Values estimated by a neural network for known or invented materials

ScAlN2(100) [wurtzite (11-20)]/As2Te3(001); ML-r2SCAN+rVV10 with HSE06 band edges; conduction offset (film less substrate) 2.3 eV
Ni2CoMo [I-4m2]; ML-r2SCAN; cohesive energy 4.9 eV/atom
CuMnSbO4F2 [Pna21]; ML-r2SCAN+U+rVV10; distance to the next conduction band of its spin 0.0 eV
SnMnK2Te4 [P3]; ML-r2SCAN+rVV10 and PBEsol+U; largest longitudinal d 10 pC/N
C2H6F4O4AsNa [Fdd2]; ML-r2SCAN+rVV10 and r2SCAN; elastic constant (C33) 28 GPa
Cs2GeTe4 [Pnma]; ML-r2SCAN+rVV10; electron density of states mass 0.9 m_e
ScTiMo2C3 [Cm]; ML-r2SCAN; states at Fermi level 0.37 per eV per atom
NbNi4C4 [I4/m]; ML-r2SCAN; least unscreened plasma energy over polarisations 2.8 eV
La6Al3In3Bi4O24 [P42/m]; ML-DD-r2SCANH with spin-orbit coupling; excess of the least direct gap over the band gap by DD-r2SCANH 0.04 eV
SnInCo [Fddd]; ML-r2SCAN; formation energy with spin-orbit coupling 0.1 eV/atom
Sr6Sc4Ga3Cu12Si11 [Pnnm]; ML-r2SCAN; states at Fermi level 0.29 per eV per atom
Lu2PoS2 [Immm]; ML-r2SCAN+rVV10; vibrational free energy (298 K) -39 meV/atom